Machine-learning estimates, not calculations

alpha-Al2O3 in R-3c, Br on O's site next to Hf on Al's site by ML-estimated HSE06 -> binding energy of the -3 complex 1.44 eV
silicon, substitutional Ga on the Si site immediately neighbouring Se substituting for Si by ML-HSE06 -> neutral complex dissociation energy 1.89 eV
baddeleyite-type HfO2, 1NN complex of the Cd-on-Hf substitution with Y substituting for Hf by ML-estimated HSE06 -> fixed-charge binding energy for Cd_Hf(+1) + Y_Hf(0) → Cd_Hf–Y_Hf(+1) 0.74 eV
ZrO2 in P21/c, As migration by the vacancy mechanism, monoclinic, on Zr's site, paired with a vacancy of Zr, charge -3 by surrogate r2SCAN -> hopping barrier for long-range diffusion 3.41 eV
wurtzite GaN, C-on-N substitution directly beside one Y atom in place of a host Ga atom by estimated HSE06 -> association energy for C_N(+3) + Y_Ga(0) + 2 h⁺ → C_N–Y_Ga(+5) 0.85 eV
zinc-blende InP in F-43m, nearest-neighbour pair of interstitial C and Ca occupying one In site by ML-predicted HSE06 -> binding energy for Ca_In(-1) + C_i(0) → Ca_In–C_i(-1) 0.44 eV
MgO in Fm-3m, Be replacing a Mg atom next to Ti at a Mg site by ML-HSE06 -> stabilization energy of the pair in Be_Mg(0) + Ti_Mg(0) → Be_Mg–Ti_Mg(0) 0.44 eV